{"compound": "orthorhombic Dy3SrSi4", "space_group": "Pmmn", "system": "Si and Dy on each other's sites, charge: 0", "method": "ML-r2SCAN meta-GGA", "energy to exchange two nearby atoms [eV]": 4.27}
{"compound": "trigonal RhAl2Gd3O9", "space_group": "P-3m1", "system": "Al and Rh on each other's sites, charge: 0", "method": "ML-r2SCAN meta-GGA", "energy to exchange two nearby atoms [eV]": 0.43}
{"compound": "hexagonal Al2Fe3Sb", "space_group": "P63/mmc", "system": "Al and Fe on each other's sites, charge: 0", "method": "ML-r2SCAN meta-GGA", "energy to exchange two nearby atoms [eV]": 0.96}
{"compound": "rhombohedral Sr3PO4F3", "space_group": "R3", "system": "F and O on each other's sites, charge: 0", "method": "ML-r2SCAN meta-GGA", "energy to exchange two nearby atoms [eV]": 1.89}
{"compound": "orthorhombic CoReTb", "space_group": "Cmcm", "system": "Co and Re on each other's sites, charge: 0", "method": "ML-r2SCAN meta-GGA", "energy to exchange two nearby atoms [eV]": 0.72}
{"compound": "hexagonal molybdenum sulfide selenide (MoSeS)", "space_group": "P-6m2", "system": "S and Se on each other's sites, charge: 0", "method": "ML-r2SCAN+rVV10", "energy to exchange two nearby atoms [eV]": -0.16}
{"compound": "tetragonal Bi9La2Sr", "space_group": "P4/mmm", "system": "Bi and La on each other's sites, charge: 0", "method": "ML-r2SCAN+rVV10", "energy to exchange two nearby atoms [eV]": 1.48}
{"compound": "cubic CuRuSc2", "space_group": "Fm-3m", "system": "Ru and Cu on each other's sites, charge: 0", "method": "ML-r2SCAN meta-GGA", "energy to exchange two nearby atoms [eV]": 0.28}
{"compound": "rhombohedral Co3Fe2Sb7", "space_group": "R-3m", "system": "Co and Sb on each other's sites, charge: 0", "method": "ML-r2SCAN meta-GGA", "energy to exchange two nearby atoms [eV]": 3.09}
{"compound": "monoclinic ScGa5N6", "space_group": "C2/m", "system": "Sc and Ga on each other's sites, charge: 0", "method": "ML-r2SCAN meta-GGA", "energy to exchange two nearby atoms [eV]": -0.18}
{"compound": "orthorhombic CuInZnTaS2O11", "space_group": "P212121", "system": "S and Zn on each other's sites, charge: 0", "method": "ML-r2SCAN meta-GGA", "energy to exchange two nearby atoms [eV]": 3.46}
{"compound": "monoclinic SrSb2", "space_group": "P21/m", "system": "Sb and Sr on each other's sites, charge: 0", "method": "ML-r2SCAN+rVV10", "energy to exchange two nearby atoms [eV]": 2.27}
{"compound": "tetragonal TaRh2Ge", "space_group": "I4/mmm", "system": "Rh and Ge on each other's sites, charge: 0", "method": "ML-r2SCAN meta-GGA", "energy to exchange two nearby atoms [eV]": 1.52}
{"compound": "orthorhombic Nb2YO5N", "space_group": "Pnma", "system": "Y and N on each other's sites, charge: 0", "method": "ML-r2SCAN meta-GGA", "energy to exchange two nearby atoms [eV]": 7.27}
{"compound": "monoclinic MoSi2O6", "space_group": "C2/c", "system": "Si and Mo on each other's sites, charge: 0", "method": "ML-r2SCAN+U", "energy to exchange two nearby atoms [eV]": 2.11}
{"compound": "cubic W5Pd2Mo5Ti2", "space_group": "Fm-3m", "system": "Ti and W on each other's sites, charge: 0", "method": "ML-r2SCAN meta-GGA", "energy to exchange two nearby atoms [eV]": -0.30}
{"compound": "tetragonal Ba2AsO4F", "space_group": "P4/nmm", "system": "F and As on each other's sites, charge: 0", "method": "ML-r2SCAN meta-GGA", "energy to exchange two nearby atoms [eV]": 7.84}
{"compound": "hexagonal mercury(II) oxide (HgO)", "space_group": "P63mc", "system": "Hg and O on each other's sites, charge: 0", "method": "ML-r2SCAN+U", "energy to exchange two nearby atoms [eV]": 3.55}
{"compound": "tetragonal ZrB4", "space_group": "P4/mbm", "system": "B and Zr on each other's sites, charge: 0", "method": "ML-r2SCAN meta-GGA", "energy to exchange two nearby atoms [eV]": 8.24}
{"compound": "SnSiO4", "space_group": "I41/amd", "system": "Si and Sn on each other's sites, charge: 0", "method": "ML-r2SCAN meta-GGA", "energy to exchange two nearby atoms [eV]": 5.46}
{"compound": "Hf2UFe2Ge12", "space_group": "C2", "system": "Ge and Fe on each other's sites, charge: 0", "method": "ML-r2SCAN meta-GGA", "energy to exchange two nearby atoms [eV]": 2.12}
{"compound": "β'-Mo9O26", "system": "Mo and O on each other's sites, charge: 0", "method": "ML-r2SCAN meta-GGA", "energy to exchange two nearby atoms [eV]": 7.95}
{"compound": "hexagonal CdV2C", "space_group": "P63/mmc", "system": "V and Cd on each other's sites, charge: 0", "method": "ML-r2SCAN meta-GGA", "energy to exchange two nearby atoms [eV]": 3.03}
{"compound": "tetragonal PtLaGe3", "space_group": "I4mm", "system": "Ge and Pt on each other's sites, charge: 0", "method": "ML-r2SCAN meta-GGA", "energy to exchange two nearby atoms [eV]": 1.03}